LuTi/a-Al₂O₃ interface, with 4.5 O/nm² at the interface / ML-r2SCAN (remark: a learned potential made the glass) / unrelaxed interfacial separation energy per unit area: 3.5 J m⁻²
Tl(0001) on LaGaO3(100) (orthorhombic perovskite structure) / ML-r2SCAN+rVV10 (remark: this method failed a lab check) / reversible work per unit area to separate the interface into two free surfaces: 0.6 J m⁻²